Machine-learning estimates, not calculations

- rutile (TiO2), Cl_i interstitial beside substitutional Si on the O sublattice: surrogate HSE06 binding energy with the Fermi level at the host's own trapped hole's level 0.18 eV
- diamond cubic Si (space group Fd-3m), one C atom in place of a host Si atom paired with P at a site normally held by Si at nearest-neighbour distance: ML-predicted HSE06 binding energy of the 0 complex -0.09 eV
- 4H-SiC (space group P63mc), Te atom occupying a Si site beside a Ga_Si substitution: estimated HSE06 binding energy (positive if they attract) (Ga_Si(-1) + Te_Si(+1) → Ga_Si–Te_Si(0)) 0.51 eV
- monoclinic ZrO2, one N atom in place of a host O atom next to one S atom in place of a host O atom: ML-predicted HSE06 binding energy of the +3 complex 2 eV
- Si2N2O (space group Cmc21), H interstitial next to Ca occupying one Si site: estimated HSE06 binding energy (positive if they attract) (between neutral defects) 5.07 eV
- HfZrO4 (space group Pc), N_O-Be_i pair, an ordered alloy: surrogate HSE06 binding energy (positive if they attract) (N_O(+1) + Be_i(+2) → N_O–Be_i(+3)) 0.1 eV
- diamond-cubic Ge, Se on the Ge sublattice as a nearest neighbour of S on the Ge sublattice: ML-estimated HSE06 E_B (neutral) 1.87 eV
- zinc-blende SiGe (space group F-43m), substitutional S on the Si site in the first coordination shell of one Hf atom in place of a host Si atom, an ordered alloy: estimated HSE06 neutral binding energy 0.33 eV
- h-BN, Mo on B's site next to interstitial Mn: surrogate HSE06 binding energy (positive if they attract) (Mo_B(0) + Mn_i(+1) → Mo_B–Mn_i(+1)) 1.9 eV
- β-Ga2O3 (space group C2/m), Cd substituting for Ga in the first coordination shell of a single C interstitial: ML-estimated HSE06 energy gain upon Cd_Ga(-1) + C_i(+2) → Cd_Ga–C_i(+1) 1.16 eV
- cubic Sc2O3 (space group Ia-3), complex of gallium in place of one scandium atom and a sodium atom at an interstitial site: estimated HSE06 binding energy (positive if they attract) (between neutral defects) 0.81 eV
- zinc-blende InP (space group F-43m), Be occupying one In site and substitutional O on the P site on neighbouring sites: ML-predicted HSE06 binding energy for E_F pinned at mid-gap 0.7 eV
- polar orthorhombic HfO2, Cu_Hf-Sc_Hf complex: ML-predicted HSE06 binding energy when E_F lies at the conduction band's bottom -0.29 eV
- zinc-blende ZnS (space group F-43m), Cu interstitial paired with Sc substituting for Zn at nearest-neighbour distance: ML-predicted HSE06 complex binding energy, Sc_Zn(+1) + Cu_i(+1) → Sc_Zn–Cu_i(+2) -0.19 eV
- bixbyite In2O3 (space group Ia-3), Fe_In-V_In pair: surrogate HSE06 binding energy (positive if they attract) (Fe_In(0) + v_In(0) → Fe_In–v_In(0)) 0.33 eV
- hexagonal La2O3, gallium on the lanthanum site paired with an extra, interstitial oxygen atom: ML-HSE06 binding energy (positive if they attract) (between neutral defects) 0.07 eV
- α-Al2O3 (space group R-3c), 1NN complex of substitutional C on the O site with Ag on the Al sublattice: ML-estimated HSE06 binding energy (positive if they attract) (Ag_Al(-1) + C_O(+3) → Ag_Al–C_O(+2)) 4.15 eV
- rhombohedral LaAlO3 (space group R-3c), Sr on the La site next to a Ta atom occupying a La site: estimated HSE06 binding energy, neutral complex from neutral partners 4.55 eV
- wurtzite AlN (space group P63mc), O at an interstitial site paired with one Sc atom in place of a host Al atom at nearest-neighbour distance: surrogate HSE06 pair binding energy at total charge 0 0.52 eV
- wurtzite BeO, Hf on the Be sublattice next to an empty O lattice site: estimated HSE06 stabilization energy of the pair in Hf_Be(0) + v_O(0) → Hf_Be–v_O(0) 4 eV
- CuAu-type InGaAs2, Te on As's site next to Zn on Ga's site, an ordered alloy: ML-estimated HSE06 reaction energy gain for Te_As(+1) + Zn_Ga(-1) → Te_As–Zn_Ga(0) 0.44 eV
- zinc-blende GaAs, Sb_Ga-H_i pair: ML-estimated HSE06 fixed-charge binding energy for Sb_Ga(+2) + H_i(-1) → Sb_Ga–H_i(+1) 1.15 eV
- wurtzite ZnO (space group P63mc), nearest-neighbour pair of the B-on-Zn substitution and a single Zn interstitial: surrogate HSE06 neutral binding energy 0.89 eV
- fluorite CaF2, H at an interstitial site immediately neighbouring N occupying one F site: ML-estimated HSE06 pair binding energy at total charge +2 0.13 eV